Estimates, from a fitted model

For each compound: ML-estimated bandgap [eV]; ML-estimated Debye temperature [K]
CsBiGeSe4, 1.46 144
In2Se9Br6, 2.05 141
Cs2SnI5.66Br0.34, 1.26 100.0
Al0.66Ga0.34P, 2.43 483
Na2ZnSi0.06Ge0.94O4, 4.37 397
Bi2Co3SO9, 2.68 312
Er0.97Al0.03P5S14, 2.84 215
CaNi0.8Zn0.2F4, 6.09 434
AlZn2AgSe4, 2.37 242
Zn1.02Cu2.06Si0.41Sn0.0342Ge0.5358S4, 2.31 348
SnSr2S5, 2.26 264
CuEuCeSe3, 1.72 216
RbAg5P2Se8, 1.81 159
CrBi1.95Ga0.05I2O11, 2.47 237
Cd0.05Mg0.95Sc2S4, 2.91 366
PrBaGe2S6, 2.67 255
KSmP2S5.9Se0.1, 2.76 224
Al0.3Er0.7TiO4, 3.46 530
La0.37Ti1.63O2.28N0.66, 0.59 600
CaH0.2F1.8, 10.13 495
Al3.63O0.37GeC4, 2.04 704
Cd0.15Hg0.85Bi2S4, 1.29 165
FeGaZn2O5, 2.35 501
GaCr4NaS8, 1.40 343
Al2ZnGeS6, 3.37 335
R-3m AgDyS2, 2.49 220
YbCeS2.55Se0.45, 1.51 259
PtBr2O6, 2.36 218
Ba2Tm2Se5, 2.27 213
Sn4Nb2La4O19, 3.75 418
Ta2Sr3Se9, 1.35 177
CsLaSiS4, 4.03 208